Estimated by a model fitted to DFT

formula	case	method	remark	-3/-4 level, VBM-referenced [eV]
polar orthorhombic HfO2	Re on Hf's site next to a vacancy of Hf	ML-predicted HSE06	shallow levels aren't counted	4.61